Compound	Space group	Theory	E_coh [eV atom⁻¹]
KAg2Te2	I4/mmm	ML-r2SCAN+rVV10	2.89
LiMn2NS	P4mm	ML-DFT (r2SCAN)	4.01
MoV2C2	P-3m1, No. 164	ML-DFT (r2SCAN)	6.44
Zr2CNi	I4/mcm	ML-DFT (r2SCAN)	6.53
La2Mg4NiPd	Amm2, No. 38	ML-DFT (r2SCAN)	3.30
Y4Ni3Si	Pmm2, No. 25	ML-DFT (r2SCAN)	4.87
Yb5Ge2Bi	I4/mcm	ML-DFT (r2SCAN)	3.37
Zn3Ga2Sn	Cmcm, No. 63	ML-DFT (r2SCAN)	2.13